ML-DFT-r2SCAN predicts that Fe₅₅Nb₂₉Co₁₆ glass (remark: a learned potential made the glass) has a ΔEf of 0.12 eV atom⁻¹.